Output of a DFT surrogate for real and hypothetical materials (not calculations):

We ran ML-r2SCAN on Ca12Ti10Mn2V3Zn2 (Cmmm) and found that its density is 2.99 g cm⁻³.
We ran ML-r2SCAN on monoclinic Ir₆Ca (P2₁/m) and found that its density is 17.3 g cm⁻³.
We ran ML-r2SCAN+rVV10 on trigonal Rb₂NaHgAsSe (P3̄m1) and found that its density is 4.45 g cm⁻³.
When cubic MgAl₂ (Fm3̄m) is calculated with ML-r2SCAN, the density is 2.28 g cm⁻³.